Machine-learning estimates, not calculations

With ML-estimated HSE06, we obtain for the 1NN complex of the Hf monovacancy with the La_Hf substitutional defect in monoclinic HfO2 [P21/c] (remark: shallow levels aren't counted) a -3/-5 thermodynamic level below the CBM of 3.13 eV.
With ML-estimated HSE06, we obtain for the Be_Si-Sc_Si pair in 3C-SiC (remark: shallow levels aren't counted) a +1/0 thermodynamic level below the CBM of 2.16 eV.